Surrogate-model predictions

{"formula": "wurtzite AlN", "sg": "P63mc", "case": "Li on Al's site next to interstitial Be", "xc": "ML-predicted DFT-HSE06", "binding energy (isolated defects minus complex) for neutral defects [eV]": 8.61}
{"formula": "sapphire (aluminum oxide)", "case": "iron–fluorine complex (Fe_i–F_O)", "xc": "ML-predicted DFT-HSE06", "binding energy (isolated defects minus complex) for (F_O-Fe_i)⁺ from F_O⁺ + Fe_i⁰ [eV]": 0.39}
{"formula": "ZnTe (zinc telluride)", "case": "zinc-vacancy-assisted migration of zinc-site beryllium, 2- charge state", "xc": "ML-DFT-r2SCAN", "migration barrier [eV]": 1.46}
{"formula": "rhombohedral LAO", "case": "germanium–boron complex (GeLa–BAl)", "xc": "surrogate DFT-HSE06", "remark": "shallow levels aren't counted", "(3+/2+) thermodynamic transition level below the conduction band edge [eV]": 5.14}
{"formula": "alpha-quartz silicon dioxide", "case": "lithium–aluminum complex (LiSi–AlSi)", "xc": "estimated DFT-HSE06", "binding energy (isolated defects minus complex) for Fermi level at the conduction band minimum [eV]": -2.41}
{"formula": "Si (silicon)", "case": "sodium–hydrogen complex (Na_i–H_i)", "xc": "ML-estimated DFT-HSE06", "binding energy (isolated defects minus complex) for neutral defects [eV]": 1.5}
{"formula": "zinc-blende SiGe", "sg": "F-43m", "case": "Al on Si's site next to H on Si's site, an ordered alloy", "xc": "estimated DFT-HSE06", "remark": "shallow levels aren't counted", "(2-/3-) thermodynamic transition level above the valence band edge [eV]": 0.71}
{"formula": "zinc-blende GaP", "sg": "F-43m", "case": "Li on Ga's site next to Se on P's site", "xc": "ML-DFT-HSE06", "binding energy (isolated defects minus complex) for (Li_Ga-Se_P)⁻ from Li_Ga²⁻ + Se_P⁺ [eV]": 1.23}
{"formula": "HfZrO4 (HZO)", "sg": "No. 7", "case": "nitrogen–hafnium complex (N_i–Hf_Zr), atomically ordered alloy", "xc": "ML-predicted DFT-HSE06", "binding energy (isolated defects minus complex) for Fermi level at the host's own trapped hole's level [eV]": -0.63}
{"formula": "bromellite (beryllia)", "case": "zinc–phosphorus complex (ZnBe–PBe)", "xc": "surrogate DFT-HSE06", "binding energy (isolated defects minus complex) for (P_Be-Zn_Be)⁺ from P_Be⁺ + Zn_Be⁰ [eV]": 0.16}
{"formula": "bixbyite indium(III) oxide", "case": "molybdenum–molybdenum complex (MoIn–MoIn)", "xc": "ML-predicted DFT-HSE06", "binding energy (isolated defects minus complex) for (Mo_In-Mo_In)³⁺ from Mo_In⁺ + Mo_In²⁺ [eV]": -0.38}
{"formula": "Ge (germanium)", "case": "nitrogen–platinum complex (N_i–Pt_Ge)", "xc": "estimated DFT-HSE06", "binding energy (isolated defects minus complex) for neutral defects [eV]": 1.2}
{"formula": "InGaZnO4 (IGZO)", "sg": "No. 10", "case": "tungsten–calcium complex (WIn–CaZn), atomically ordered alloy", "xc": "ML-estimated DFT-HSE06", "binding energy (isolated defects minus complex) for (Ca_Zn-W_In)²⁺ from Ca_Zn⁰ + W_In²⁺ [eV]": 0.11}
{"formula": "tungstenite (tungsten disulphide)", "sg": "No. 194", "case": "antimony–magnesium complex (SbW–MgW)", "xc": "surrogate DFT-HSE06", "remark": "shallow levels aren't counted", "(3-/4-) thermodynamic transition level above the valence band edge [eV]": 1.36}
{"formula": "cuprite copper(I) oxide", "case": "interstitial zinc (Zn_i) diffusion, 2+ charge state", "xc": "ML-DFT-r2SCAN", "migration barrier [eV]": 0.32}
{"formula": "orthorhombic yttrium trifluoride", "case": "interstitial iron (Fe_i) diffusion, 2+ charge state", "xc": "surrogate DFT-r2SCAN", "migration barrier [eV]": 1.53}
{"formula": "GaN (gallium(III) nitride)", "case": "yttrium–calcium complex (YGa–CaGa)", "xc": "ML-DFT-HSE06", "binding energy (isolated defects minus complex) for (Ca_Ga-Y_Ga)⁻ from Ca_Ga⁻ + Y_Ga⁰ [eV]": -0.07}
{"formula": "cubic Sc2O3", "sg": "Ia-3", "case": "Al on Sc's site next to Cl on O's site", "xc": "ML-predicted DFT-HSE06", "binding energy (isolated defects minus complex) for (Al_Sc-Cl_O)⁰ from Al_Sc⁰ + Cl_O⁰ [eV]": 1.05}
{"formula": "α-quartz germania", "case": "chromium–molybdenum complex (Cr_i–Mo_Ge)", "xc": "ML-predicted DFT-HSE06", "remark": "shallow levels aren't counted", "(2+/+) thermodynamic transition level above the valence band edge [eV]": 2.9}
{"formula": "monoclinic hafnia", "sg": "No. 14", "case": "aluminum–silver complex (AlHf–AgHf)", "xc": "estimated DFT-HSE06", "binding energy (isolated defects minus complex) for (Ag_Hf-Al_Hf)²⁻ from Ag_Hf⁻ + Al_Hf⁻ [eV]": 0.87}
{"formula": "rutile titania", "case": "titanium-vacancy-assisted migration of titanium-site iron, neutral charge state", "xc": "ML-estimated DFT-r2SCAN", "migration barrier [eV]": 2.03}
{"formula": "CuAu-type GaInAs2", "case": "silicon–sodium complex (SiAs–NaGa), atomically ordered alloy", "xc": "ML-DFT-HSE06", "binding energy (isolated defects minus complex) for neutral defects [eV]": 0.59}
{"formula": "hafnon (hafnium orthosilicate)", "case": "phosphorus–iron complex (PSi–FeSi)", "xc": "surrogate DFT-HSE06", "remark": "shallow levels aren't counted", "(3-/5-) thermodynamic transition level above the valence band edge [eV]": 7.06}
{"formula": "rutile stannic oxide", "case": "interstitial hydrogen (H_i) diffusion, 1- charge state", "xc": "surrogate DFT-r2SCAN", "migration barrier [eV]": 0.58}